Properties predicted by machine learning for real and hypothetical materials (not simulated directly):

Calculations on the amorphous HfO2–largely disordered Zn3W interface with ML-r²SCAN (remark: a learned potential made the glass; this method failed a lab check) yield an effective work function of 3.91 eV.
Calculations on crystalline NbTlN2 on amorphous Al2O3 with ML-r²SCAN (remark: a learned potential made the glass; this method failed a lab check) yield an effective work function of 4.14 eV.
With ML-r²SCAN, we obtain for Pd3Ti on amorphous HfO2 (remark: a learned potential made the glass; this method failed a lab check) an effective work function of 4.25 eV.
Calculations on the amorphous SiO2–AlLa interface with ML-r²SCAN (remark: a learned potential made the glass; this method failed a lab check) yield an effective work function of 3.09 eV.
Calculations on the amorphous SiO2–crystalline Zr3W interface with ML-r²SCAN (remark: a learned potential made the glass; this method failed a lab check) yield an effective work function of 3.59 eV.
Calculations on the amorphous SiO2–W3Sr interface with ML-r²SCAN (remark: a learned potential made the glass; this method failed a lab check) yield an effective work function of 2.97 eV.
Calculations on the amorphous HfO2–ReZr interface with ML-r²SCAN (remark: a learned potential made the glass; this method failed a lab check) yield an effective work function of 3.54 eV.
Calculations on the amorphous HfO2–HfC interface with ML-r²SCAN (remark: a learned potential made the glass; this method failed a lab check) yield an effective work function of 4.34 eV.
With ML-r²SCAN, we obtain for the amorphous HfSiO4–Sr3Si interface (remark: a learned potential made the glass; this method failed a lab check) an effective work function of 3.60 eV.
With ML-r²SCAN, we obtain for the amorphous ZrO2–crystalline Nb3Pt interface (remark: a learned potential made the glass; this method failed a lab check) an effective work function of 3.81 eV.
Calculations on the amorphous HfO2–Al3Ba interface with ML-r²SCAN (remark: a learned potential made the glass; this method failed a lab check) yield an effective work function of 3.29 eV.
With ML-r²SCAN, we obtain for the amorphous HfSiO4–crystalline Ta3AlC4 interface, with 4.5 O/nm² at the interface (remark: a learned potential made the glass; this method failed a lab check) an effective work function of 4.18 eV.
With ML-r²SCAN, we obtain for the amorphous Al2O3–Rh3Ti interface (remark: a learned potential made the glass; this method failed a lab check) an effective work function of 4.58 eV.
Calculations on largely disordered Be3Pt on amorphous ZrO2 with 4.5 O/nm² between them with ML-r²SCAN (remark: a learned potential made the glass; this method failed a lab check) yield an effective work function of 3.77 eV.
Calculations on MoCd on amorphous SiO2 with ML-r²SCAN (remark: a learned potential made the glass; this method failed a lab check) yield an effective work function of 3.82 eV.
Calculations on the amorphous HfO2–crystalline TaTlC2 interface, with 7 O/nm² at the interface with ML-r²SCAN (remark: a learned potential made the glass; this method failed a lab check) yield an effective work function of 4.31 eV.
Calculations on the amorphous ZrO2–largely disordered AgOs interface with ML-r²SCAN (remark: a learned potential made the glass; this method failed a lab check) yield an effective work function of 4.12 eV.
Calculations on the amorphous SiO2–Si3W interface with ML-r²SCAN (remark: a learned potential made the glass; this method failed a lab check) yield an effective work function of 4.30 eV.
With ML-r²SCAN, we obtain for the amorphous SiO2–MgPt interface (remark: a learned potential made the glass; this method failed a lab check) an effective work function of 3.52 eV.
With ML-r²SCAN, we obtain for the amorphous HfO2–MnTa interface (remark: a learned potential made the glass; this method failed a lab check) an effective work function of 3.82 eV.
With ML-r²SCAN, we obtain for the amorphous HfSiO4–Sn3Hf interface (remark: a learned potential made the glass; this method failed a lab check) an effective work function of 4.39 eV.
Calculations on the amorphous HfO2–crystalline MgZr interface, with 4.5 O/nm² at the interface with ML-r²SCAN (remark: a learned potential made the glass; this method failed a lab check) yield an effective work function of 3.45 eV.
With ML-r²SCAN, we obtain for the amorphous HfSiO4–HfPd interface (remark: a learned potential made the glass; this method failed a lab check) an effective work function of 4.04 eV.
Calculations on the amorphous Al2O3–crystalline TaCuC2 interface with ML-r²SCAN (remark: a learned potential made the glass; this method failed a lab check) yield an effective work function of 4.35 eV.
With ML-r²SCAN, we obtain for the amorphous ZrO2–Rh interface, with 2 O/nm² at the interface (remark: a learned potential made the glass; this method failed a lab check) an effective work function of 5.04 eV.
Calculations on crystalline FeMoC2 on amorphous SiO2 with ML-r²SCAN (remark: a learned potential made the glass; this method failed a lab check) yield an effective work function of 4.39 eV.
With ML-r²SCAN, we obtain for the amorphous HfO2–crystalline Ir3Ni interface (remark: a learned potential made the glass; this method failed a lab check) an effective work function of 4.95 eV.
Calculations on the amorphous Al2O3–Pt3Si interface with ML-r²SCAN (remark: a learned potential made the glass; this method failed a lab check) yield an effective work function of 5.08 eV.
With ML-r²SCAN, we obtain for Y3Zr on amorphous Al2O3 with 2 O/nm² between them (remark: a learned potential made the glass; this method failed a lab check) an effective work function of 3.37 eV.
With ML-r²SCAN, we obtain for the amorphous ZrO2–Mg3Ba interface (remark: a learned potential made the glass; this method failed a lab check) an effective work function of 3.52 eV.
With ML-r²SCAN, we obtain for crystalline NiPt on amorphous HfO2 with 7 O/nm² between them (remark: a learned potential made the glass; this method failed a lab check) an effective work function of 6.10 eV.
Calculations on the amorphous Al2O3–CaGa interface with ML-r²SCAN (remark: a learned potential made the glass; this method failed a lab check) yield an effective work function of 3.28 eV.